{"compound": "Mg₃ZnGa₂", "space_group": "#194", "method": "ML-r²SCAN", "Poisson ratio": 0.310}